Learned estimates of DFT results (not simulated directly):

Formula  Symmetry  Theory  Result
actinium gallium oxide (Ac4Ga6O15)  Ima2  ML-r2SCANh  electronic permittivity 3.6
La2Hg5TeS8  I-4  ML-r2SCANh  electronic permittivity 8
Li3SbSe3  Pna2_1  ML-DFT (r2SCAN)  electronic permittivity by r2SCAN 5.7
Ca2ZrSe2O8  I4/mcm  ML-hybrid DFT (HSE06)  electronic permittivity 3.4